Rough figures, taken from calculations and perturbed at random

Q: What does approximate HSE06 give for Sc on Zr's site next to interstitial H in monoclinic ZrO2 (P21/c)?
A: The E_b for n-type limit, E_F = E_c (positive if bound) is -0.22 eV.

Task: estimate the approximate HSE06 result for the Zn–W complex (Zn(Ga)–W(In)) in monoclinic InGaZnO₄ (P2/m) (chemically ordered alloy).
Answer: trap level E_t − E_v (+1/+2) 2.34 eV

Task: estimate the approximate HSE06 result for the vacancy–B complex (V(Be)–B(Be)) in bromellite (BeO).
Answer: E_b for B(Be) (q = +1) + V(Be) (q = -2) -> (B(Be)-V(Be)) (q = -1) (positive if bound) 1.84 eV

Q: What does approximate HSE06 give for the Mg–C complex (Mg(B)–C(N)) in h-BN?
A: The trap level E_t − E_v (0/+1) is 1.45 eV.

Q: What does approximate HSE06 give for the vacancy–N complex (V(O)–N(O)) in θ-Al₂O₃ (remark: a lower state of N_O–v_O(+2) may be missing)?
A: The E_b for N(O) (q = 0) + V(O) (q = +2) -> (N(O)-V(O)) (q = +2) (positive if bound) is -0.01 eV.

Task: estimate the approximate HSE06 result for the Ge–C complex (Ge(Ga)–C(N)) in wurtzite GaN (P6₃mc).
Answer: E_b for neutral pair from neutral constituents (positive if bound) 3.28 eV

Q: What does approximate HSE06 give for the La–B complex (La(Hf)–B(Si)) in hafnon (HfSiO₄)?
A: The E_b for neutral pair from neutral constituents (positive if bound) is 1.76 eV.

Task: estimate the approximate HSE06 result for the F–B complex (Fᵢ–B(Ge)) in diamond-cubic Ge (Fd3̄m).
Answer: trap level E_t − E_v (−2/0) 0.59 eV

Task: estimate the approximate HSE06 result for B on Si's site next to interstitial Na in alpha-quartz SiO2 (P3221) (remark: the host may rearrange around B_Si–Na_i(-2); some electrons of B_Si–Na_i(-2) may be the host's own; the host may rearrange around Na_i(-1)).
Answer: E_b for B(Si) (q = -1) + Naᵢ (q = -1) -> (B(Si)-Naᵢ) (q = -2) (positive if bound) -0.22 eV

Q: What does approximate HSE06 give for the Si–N complex (Si(C)–N(C)) in diamond (C)?
A: The trap level E_t − E_v (0/+1) is 2.94 eV.

Task: estimate the approximate HSE06 result for the vacancy–N complex (V(S)–N(S)) in 2H-WS₂ (P6₃/mmc) (remark: N_S–v_S(-2) has its parts in two layers).
Answer: trap level E_t − E_v (−2/−1) 1.05 eV

Q: What does approximate HSE06 give for the Na–Al complex (Naᵢ–Al(Si)) in diamond cubic Si?
A: The E_b for E_F = E_v + E_g/2 (positive if bound) is 0.31 eV.